Estimated by a model fitted to DFT

We ran ML-estimated r²SCAN+rVV10 on P-6m2 MoP(10-10) on Fd-3m Si(111) (remark: this method failed a lab check: work of separation) and found that its work of separation W_sep is 2.35 J m-2.